# A fitted model's guesses (not simulated directly)

Lu₃ScO₆(101̄4) surface (R3̄, no. 148) was studied in ML-DFT-r2SCAN, where its surface energy equals 1.5 J/m2.